# Surrogate-model predictions for known or invented materials (not calculations)

SrPbTeO₆ [P312, No. 149] by ML-r2SCAN => longitudinal elastic wave velocity (v_l) 4.78 km s⁻¹
AgPtCoO₄ [Imma, No. 74] by ML-r2SCAN => F_vib including zero-point energy at 1000 K -201 meV per atom